Q: What does ML-HSE06 give for monoclinic W2Sn3Mn3O16 [Cm, No. 8]?
A: The estimated band gap is 1.7 eV.